| Crystal | Space group | Functional | Elastic constant (C11) [GPa] |
|---|---|---|---|
| GaSn2Ca5 | I4/mcm, tetragonal | ML-r²SCAN | 69 |
| AgPSe3F6 | C2/m, monoclinic | ML-r2SCAN+rVV10 | 49 |
| GaPt6Mg | P4/mmm, tetragonal | ML-r²SCAN | 302 |
| LaCo11Si2Mo4 | P-1, triclinic | ML-r²SCAN | 310 |
| ZnNi2Ca2 | P2/m, monoclinic | ML-r²SCAN | 97 |
| GaY3O6 | R-3, rhombohedral | ML-r²SCAN | 265 |
| Au3Pt18Al3Sc2Mg7 | P-62m, hexagonal | ML-r²SCAN | 263 |
| Al5Au6Zr | Cmmm, orthorhombic | ML-r²SCAN | 189 |
| PdSnMg2 | P6_3/mmc, hexagonal | ML-r²SCAN | 148 |
| Sc9HfTe2S12 | P6_3/mmc, hexagonal | ML-r2SCAN+rVV10 | 134 |
| Mg2HgSe3 | Cc | ML-r2SCAN+rVV10 and r2SCAN | 74 |
| CdSbS2Cl | Pc, monoclinic | ML-r²SCAN | 53 |
| Zr2Co2Ca2N | C2/m, monoclinic | ML-r²SCAN | 118 |
| Pb6Cu9In3Ca3O23 | R3m, rhombohedral | ML-r²SCAN | 153 |
| Rh2CaGeAs | I4mm, tetragonal | ML-r²SCAN | 182 |
| SnPtPdNi | Pmmm, orthorhombic | ML-r²SCAN | 269 |